# Estimates from a network trained on simulations for real and hypothetical materials (not calculations)

crystal & symmetry & case & theory & remark & result \\
\hline
In0.8125Ga0.1875As/In0.4375Al0.5625P0.625Sb0.375 on InP(001) & - & - & ML-HSE06 with spin–orbit coupling & this method failed a lab check & hole barrier from the first layer into the second layer 0.08 eV \\
Ir3Sn2Zr2 & R3m & - & ML-r2SCAN & - & ΔEf -0.79 eV atom⁻¹ \\
As2GaSc & Pmc21 & (010) face, from the bulk band edges & ML-r²SCAN+rVV10 & - & ionisation energy 4.95 eV \\
KLi6(BO3)2F & Pnma & - & ML-r2SCAN & - & r2SCAN electronic dielectric constant 2.33 \\
Bi5La2Mg & Cmmm & (110) face & ML-r²SCAN+rVV10 & - & work function 4.00 eV \\
CoNdO3 & Pnma & - & ML-DD-r²SCANH & 4f levels left out & estimated VBM–CBM gap 2.27 eV \\
melt-quenched amorphous Si0.45La0.3Al0.25O1.48N0.16 & - & - & an ML model of a learned potential & - & mass per unit volume 3.91 g/cm³ \\
BaGeNiOSr & P4/mmm & - & ML-HSE06 & - & estimated VBM–CBM gap 0.00 eV \\
Mg2La/α-Ga2O3(0001) stack & - & - & ML-r²SCAN with HSE06 band edges & this method failed a lab check & n-SBH -0.15 eV \\
I4/mmm Sr2TiO4(001)/P42/mnm RuO2(110) & - & - & ML-r²SCAN+rVV10 & this method failed a lab check & ideal work of separation 1.01 J/m^2 \\
AsBPa2 & I-42d & As and Pa on each other's sites, charge: 0 & ML-r2SCAN & - & formation energy of a close antisite pair 5.45 eV \\
ordered HgTe0.75Se0.25 & P-4m2 & - & ML-HSE06 & - & estimated VBM–CBM gap 0.00 eV \\